Approximate values from a learned model for possibly hypothetical materials.

The (100) surface plane of Ag2Mo4O13 (silver molybdenum oxide) [P-1] was studied in ML-r²SCAN, where its ionization potential (IP) equals 6.72 eV.
Within ML-r²SCAN, the (11-20) surface of GaN [P63mc] is found to have an ionization potential (IP) of 6.00 eV.
The (010) surface plane of Al4SnS7 (aluminum tin sulfide) [Pc] was studied in ML-r²SCAN, where its ionization potential (IP) equals 6.19 eV.
Within ML-r²SCAN, the (100) surface plane of Li3CaSbO5 [P-1] is found to have an ionization potential (IP) of 5.33 eV.
Within ML-r²SCAN, the (121) surface plane of GaScS3 (gallium scandium sulfide) [Pnma] is found to have an ionization potential (IP) of 6.46 eV.
The (131) surface plane of sodium yttrium double carbonate [C2/m] was studied in ML-r2SCAN+rVV10, where its ionization potential (IP) equals 6.53 eV.
The (010) surface plane of Be2Si5N8 [Pmn21] was studied in ML-r2SCAN+rVV10, where its ionization potential (IP) equals 6.19 eV.
Within ML-r²SCAN, the (110) surface plane of Na2LiSb (sodium lithium antimonide) [P63/mmc] is found to have an ionization potential (IP) of 3.36 eV.